Calculated results with some random noise added

approximate HSE06 hybrid DFT gives Au at a substitutional site paired with an interstitial vanadium atom in silicon (Si) a binding energy (positive if they attract) (Au_Si(-1) + vanadium_i(0) → Au_Si–vanadium_i(-1)) of 2.26 eV. approximate HSE06 gives a single Mg atom replacing Hf next to Ta at a site normally held by Hf in HfO2 [Pca21] (remark: the host may rearrange around Mg_Hf–Ta_Hf(+2); a lower state of Mg_Hf–Ta_Hf(+2) may be missing; the host may rearrange around Mg_Hf(+1)) a pair binding energy at total charge +2 of 0.76 eV.